Properties predicted by machine learning for known or invented materials:

Compound	Space group	Method	Electron effective mass [mₑ]
Ti(ReO₄)₂·2H₂O	P2₁/c, no. 14	ML-r2SCAN+rVV10	3.7